| Crystal | Space group | System | Functional | Result |
|---|---|---|---|---|
| YCoAl4Ge2 | R-3m | neutral V(Y) center, Y-rich | ML-DFT-r2SCAN | E_form 3.89 eV |
| VPd3 contact on ZnSe(110) | - | - | ML-DFT-r2SCAN | areal energy density of the interface 0.87 J/m2 |
| Fe5Cu15Pt12C2 | Amm2 | - | ML-DFT-r2SCAN | plasma frequency ω_p 3.19 eV |
| TlRu(SO4)2 | R-3 | - | ML-r2SCAN+U | m_h 11.0 m_e |